{"compound": "Y₆CoGa₂", "space_group": "No. 189", "method": "ML-r²SCAN", "lowest Drude plasma frequency [eV]": 1.34}